Ba6Sc2Ga4O15 [Cc] by ML-DFT (r2SCAN) => low-frequency dielectric constant 20.0
C₂₈H₂₂N₂Nd₂O₁₈ [P1̄] by ML-DFT (r2SCAN) => low-frequency dielectric constant 5.13
K₃Cu₂Ag₃O₄ [P6₃cm] by ML-DFT (r2SCAN) => low-frequency dielectric constant 7.0
Ag₃In₂AlSe₆ [C2] by ML-r²SCAN and r²SCAN+rVV10 => low-frequency dielectric constant 10.2
Ag₂ZnSiTe₃Se [Cm] by ML-r²SCAN and r²SCAN+rVV10 => low-frequency dielectric constant 11.3
CuInZrTe₂S [Cmcm] by ML-r²SCANh => low-frequency dielectric constant 64.3
V₂PO₄ [P2₁2₁2₁] by ML-r²SCAN+U and HSE06 => low-frequency dielectric constant 8.3
La₃ThO₆I [P4mm] by ML-PBE0 => low-frequency dielectric constant 19.3